ML-r²SCAN gives the La-Ni-Cu-Ga compound LaNiCuGa (space group R3m) a L* of 79.

ML-r²SCAN predicts that the strontium iron boride Sr2FeB6 (space group Pbam) has a L* of 70.

ML-r²SCAN predicts that Ag15CdTh4 (space group P4/mmm) has a L* of 85.

ML-r²SCAN predicts that ZrAl13Si3IrPd3Pt (space group P-6m2) has a L* of 78.

ML-r²SCAN predicts that Y6Au2Ga (space group Fmmm) has a L* of 77.

ML-r²SCAN gives La12Mg15Ag5 (space group Cmcm) a L* of 84.

ML-r²SCAN gives the La-Mg-Ir compound La2MgIr2 (space group P4/mbm) a L* of 80.

ML-r²SCAN predicts that the Zn-Ir-In compound ZnIrIn2 (space group Fm-3m) has a L* of 75.

ML-r²SCAN gives GeTePd3Rh (space group Ibam) a L* of 79.

ML-r²SCAN gives Sc4NiRh2Zn (space group R-3m) a L* of 67.

ML-r²SCAN predicts that the Zr-Co-Zn compound ZrCo4Zn3 (space group P4/mmm) has a L* of 78.

ML-r²SCAN predicts that the Mg-Pd-Au compound Mg8Pd2Au (space group Immm) has a L* of 85.